A machine-learned model estimated all of the following values to approximate the stated functional; they are not calculations or measurements. Some random noise has been added.

The ML-predicted r2SCAN functional places the bulk-to-interface segregation energy for an interface between LaRh2 and SiGe(001) containing interstitial Mo (remark: an idealized interface) at -1.68 eV.
Evaluating the association energy (energy released on pairing, with all species neutral) for Si occupying one Al site in the first coordination shell of one Cl atom in place of a host O atom in θ-Al2O3 with ML-predicted HSE06 gives -0.20 eV.
At the ML-predicted r2SCAN level, the film-substrate work of separation (including relaxation, with the impurity remaining on the surface where it is more stable) for the Pb(001)/C40-type TaSi2(10-11) interface with 2.7e14 N atoms per square centimetre (remark: not checked against measurements) is 0.95 J/m².
Note that the ML-predicted r2SCAN+rVV10 work of adhesion (energy per area to part the interface into relaxed surfaces, leaving the impurity where the energy is lower) for the W(110)/bixbyite-type Sc2O3(110) interface after the addition of Cl at 11.7 atoms per nm² (remark: this method failed a lab check: a work of adhesion's change between two substrates) is about 0.5 J/m².
In the ML-predicted r2SCAN description of an extra F atom between lattice sites at the interface of SiGe(001) with an overlayer of LaSe (relaxed from COD 1539378) (remark: an idealized interface), the solute segregation energy (energy with the dopant at its preferred interface site less that with it in the semiconductor) is -1.9 eV.
When the Pt(001)/WO3(010) (monoclinic tungsten trioxide structure) stack with 3.6e14 B atoms per square centimetre between the layers (remark: this method failed a lab check: a work of adhesion's change between two substrates) is treated with ML-predicted r2SCAN+rVV10, the work of separation (relaxed, with the impurity staying on whichever surface gives the lower energy) is about 1.0 J/m².
In ML-predicted r2SCAN+rVV10, the work of separation associated with Ce(111)/Sr-ended SrHfO3(101) (orthorhombic perovskite structure) with Mg at 3.8 atoms per nm² between film and substrate (remark: this method failed a lab check: a work of adhesion's change between two substrates) is about 1.4 J/m2.
Turning to Re(0001) in contact with rutile-type TiO2(101) across an interface containing H at a coverage of 2/3 ML (remark: not checked against measurements), the ML-predicted r2SCAN interfacial work of separation amounts to about 0.5 J/m2.
The ML-predicted r2SCAN functional places the impurity-modified work of separation for Ni(111) on rutile-type TiO2(101) with Zr at a coverage of 0.40 ML trapped beneath the film (remark: not checked against measurements) at about 3.2 J/m².
In the ML-predicted HSE06 description of Si with a single Zn interstitial sitting right next to substitutional Cu, the binding energy (energy released when two neutral defects form a neutral pair) is 1.6 eV.
